a-Te0.52Ge0.28P0.1S0.1 by ML-r2SCAN+rVV10 (remark: a learned potential made the glass) → Young modulus 22.6 GPa
amorphous B68Si29Mg3 oxide by ML-r2SCAN+rVV10 (remark: a learned potential made the glass) → Young modulus 33.7 GPa
a-Zn0.59Ta0.26Ge0.15O1.54 by ML-r2SCAN+rVV10 (remark: a learned potential made the glass) → Young modulus 89 GPa
amorphous Ge59Te20S21 by ML-r2SCAN+rVV10 (remark: a learned potential made the glass) → Young modulus 41.4 GPa
a-Sn0.48Zn0.39Zr0.13O1.61 by ML-r2SCAN+rVV10 (remark: a learned potential made the glass) → Young modulus 120 GPa
a-In0.46Sn0.44Ti0.1O1.77 by ML-r2SCAN+rVV10 (remark: a learned potential made the glass) → Young modulus 118 GPa
amorphous Si94Ti6 oxynitride with 63% N by ML-r2SCAN+rVV10 (remark: a learned potential made the glass) → Young modulus 186 GPa
a-Si0.56Al0.23Zr0.21O1.89 by ML-r2SCAN+rVV10 (remark: a learned potential made the glass) → Young modulus 81 GPa
amorphous zirconium lanthanum aluminum oxynitride (Zr0.56La0.34Al0.1O0.872N0.606) by ML-r2SCAN+rVV10 (remark: a learned potential made the glass) → Young modulus 110 GPa
a-N-Si (46 at.% Si, balance N, 2.342 g/cm3) by ML-r2SCAN+rVV10 (remark: a learned potential made the glass) → Young modulus 194 GPa
Pt0.85Ta0.15 metallic glass by ML-r²SCAN (remark: a learned potential made the glass; the modulus is about 15% above a fully relaxed glass's) → Young modulus 125 GPa
a-SiBNH (atomic ratio Si:B:N:H = 49:13:30:8, 2.264 g/cm3) by ML-r2SCAN+rVV10 (remark: a learned potential made the glass) → Young modulus 127 GPa
a-As0.67S0.28Ge0.05 by ML-r2SCAN+rVV10 (remark: a learned potential made the glass) → Young modulus 22.5 GPa
a-Al0.71Hf0.29O1.65 by ML-r2SCAN+rVV10 (remark: a learned potential made the glass) → Young modulus 157 GPa
amorphous In53Ga24Al23 oxide by ML-r2SCAN+rVV10 (remark: a learned potential made the glass) → Young modulus 114 GPa
a-Si0.7Y0.21Sr0.09O1.8 by ML-r2SCAN+rVV10 (remark: a learned potential made the glass) → Young modulus 73 GPa
amorphous Ni75Ge16Zr5B4 by ML-r²SCAN (remark: a learned potential made the glass; the modulus is about 15% above a fully relaxed glass's) → Young modulus 114 GPa
amorphous In72Ni28 oxynitride with 20% N by ML-r2SCAN+rVV10 (remark: a learned potential made the glass) → Young modulus 105 GPa
Fe0.8B0.14Cr0.06 metallic glass by ML-r²SCAN (remark: a learned potential made the glass; the modulus is about 15% above a fully relaxed glass's) → Young modulus 158 GPa
a-Zr0.83Al0.17Ox by ML-r2SCAN+rVV10 (remark: a learned potential made the glass) → Young modulus 142 GPa
amorphous Si62Sr31Fe7 oxynitride with 20% N by ML-r2SCAN+rVV10 (remark: a learned potential made the glass) → Young modulus 80 GPa
a-Zn0.55Ta0.3Hf0.08Al0.07O1.56 by ML-r2SCAN+rVV10 (remark: a learned potential made the glass) → Young modulus 100 GPa
amorphous Si81Al15Zn4 oxide by ML-r2SCAN+rVV10 (remark: a learned potential made the glass) → Young modulus 70 GPa
a-Si0.62Ge0.38Ox by ML-r2SCAN+rVV10 (remark: a learned potential made the glass) → Young modulus 58 GPa
a-Fe0.55B0.35Si0.1 by ML-r²SCAN (remark: a learned potential made the glass; the modulus is about 15% above a fully relaxed glass's) → Young modulus 217 GPa
a-Se0.69Zn0.31 by ML-r2SCAN+rVV10 (remark: a learned potential made the glass) → Young modulus 25.3 GPa
amorphous silicon yttrium oxynitride (Si0.96Y0.04O0.574N0.937) by ML-r2SCAN+rVV10 (remark: a learned potential made the glass) → Young modulus 185 GPa
amorphous Ta39Ti25Ge23Zr13 oxide by ML-r2SCAN+rVV10 (remark: a learned potential made the glass) → Young modulus 91 GPa
a-Si0.46Ba0.41B0.13O1.52 by ML-r2SCAN+rVV10 (remark: a learned potential made the glass) → Young modulus 48.5 GPa
a-Al0.65Si0.28Y0.07O1.64 by ML-r2SCAN+rVV10 (remark: a learned potential made the glass) → Young modulus 118 GPa
a-Hf0.55La0.45O1.78 by ML-r2SCAN+rVV10 (remark: a learned potential made the glass) → Young modulus 108 GPa
amorphous Fe48Nb27P17Zr8 by ML-r²SCAN (remark: a learned potential made the glass; the modulus is about 15% above a fully relaxed glass's) → Young modulus 142 GPa